{"compound": "Rb2CoF6", "space_group": "Immm", "method": "ML-r2SCAN+U shifted to the HSE06 gap", "direct optical absorption onset E_onset at 1 μm⁻¹ [eV]": 3.93}